Estimates for ideal, clean interfaces

Formula & Method & Remark & Work of separation [J m-2] \\
\hline
P4/mmm CoPt(101)/Pna2$_1$ MgGeN$_2$(100) stack & estimated r²SCAN+rVV10 & this method failed a lab check: work of separation & 1.9 \\
I4/mmm TiAl3(101) on P212121 BaGeO3(001) & estimated r²SCAN+rVV10 & this method failed a lab check: work of separation & 1.4 \\
P$\bar{3}$m1 HfTe$_2$(0001)/Fm$\bar{3}$m Pt(110) stack & estimated r²SCAN+rVV10 & - & 1.6 \\
Fm$\bar{3}$m Co$_2$MnGa(110)/Fm$\bar{3}$m Co(110) stack & estimated r²SCAN+rVV10 & - & 4.5 \\
Pm$\bar{3}$m NdZn(110)/R$\bar{3}$m RbErO$_2$(10$\bar{1}$4) stack & estimated r²SCAN+rVV10 & this method failed a lab check: work of separation & 1.2 \\
Sc-terminated aluminium diboride-structured ScB$_2$(11$\bar{2}$1)/Au(001) interface & estimated r²SCAN+rVV10 & this method has passed no lab check, and failed one on pairs that react & 2.7 \\
Fm$\bar{3}$m VN(100)/P$\bar{3}$m1 PtTe$_2$(0001) stack & estimated r²SCAN+rVV10 & - & 0.8 \\
fluorite-structured CdF$_2$(111)/Sc(0001) interface & estimated r²SCAN+rVV10 & this method failed a lab check: a work of adhesion's change between two substrates & 3.8 \\